Machine-learning estimates for materials that may not exist (not first-principles results)

* Cs₂KBa₂W₂O₁₂As (P1̄, #2): ML-r2SCAN, quasi-harmonic to first order r2SCAN-calculated average linear thermal expansivity at T = 300 K 19 10⁻⁶/K